Machine-learning estimates, not calculations

crystal  functional  remark  work of separation [J/m2]
Pm-3m CoGa(111) on C2/m Ni3Sn4(001)  ML-predicted r²SCAN+rVV10  -  2.91
cubic CsBr(110) covered by orthorhombic BaPd(010)  ML-predicted r²SCAN+rVV10  this method failed a lab check: work of separation  0.35